Properties predicted by machine learning

ML-r²SCAN+rVV10 run on a-Sn–Ge–Se (26 at.% Sn, 31 at.% Ge and 43 at.% Se) (remark: a learned potential made the glass) finished: formation energy = -0.18 eV/atom
ML-r²SCAN+rVV10 run on hexagonal YB2(11-20) on a tetragonal BaO2(001) substrate, coincidence cell 2 (remark: this method failed a lab check) finished: work of separation = 3.75 J/m²
ML-r²SCAN+rVV10 run on orthorhombic Sr3AsN(010) surface (space group Pnma) finished: ionization energy = 2.36 eV
ML-DD-r²SCANH with spin-orbit coupling run on monoclinic KMoS2 (space group P2/m) finished: estimated band gap = 1.54 eV
ML-r²SCAN+rVV10 run on Ba2Cu3Sb4P (space group P21/m), neutral Ba vacancy, Ba-rich finished: defect formation energy = 4.30 eV
ML-r2SCAN meta-GGA run on Nb3Mo/amorphous HfSiO4 (remark: a learned potential made the glass; this method failed a lab check) finished: effective work function = 4.08 eV
ML-r²SCAN+rVV10 with HSE06 band edges run on P4/nmm ZrSiS(001) on C2/c Lu2SiO5(11-1) (remark: this method failed a lab check) finished: electron barrier = 2.97 eV
ML-r2SCAN meta-GGA run on Ga3Ca/amorphous SiO2 (remark: a learned potential made the glass) finished: unrelaxed work of separation = 1.44 J/m²
ML-r2SCAN meta-GGA run on Y2PtAs2 (space group R-3m) finished: estimated band gap = 0.00 eV
ML-r²SCAN+rVV10 run on rhombohedral Ba2NF(0001) on a GeSe2(100) (Ibam) substrate (remark: this method failed a lab check) finished: work of separation = 0.52 J/m²
ML-r2SCAN meta-GGA run on orthorhombic RbK2H3 (space group Immm) finished: mean electron mass = 0.56 m_e
ML-HSE06 + spin-orbit coupling run on InAs/AlxGa1−xAs (x = 0.25) heterojunction, strained to GaAs (001) (remark: this method failed a lab check) finished: hole barrier from the first layer into the second = 0.49 eV